At the ML-r2SCAN+rVV10 level, amorphous Mg61Si39 oxynitride with 26% N (remark: a learned potential made the glass) shows a mass density (ρ) of 2.9 g cm⁻³.

At the ML-r²SCAN level, monoclinic CaSrSb2Se3O2 in Cm, monoclinic shows a me* of 0.24 m_e.

According to ML-r²SCAN, amorphous W82La18 alloy (remark: a learned potential made the glass) has an energy of formation of 0.5 eV atom⁻¹.

According to ML-HSE, trigonal silver hexafluorogermanate (Ag2GeF6) in P-31m, trigonal has an estimated E_gap of 3.7 eV.